Estimates from a network trained on simulations for known or invented materials:

Na2SrPa2O7 (sodium strontium protactinium oxide) (No. 139) by ML-r2SCAN meta-GGA => non-SOC r2SCAN band gap 3.43 eV
C3H7ClOSn (No. 14) by ML-r2SCAN meta-GGA => non-SOC r2SCAN band gap 3.72 eV